formula	symmetry	case	functional	ionization potential [eV]
orthorhombic CsPbBi (011)	P2$_{1}$2$_{1}$2$_{1}$, No. 19	from the bulk band edges	ML-r²SCAN	3.10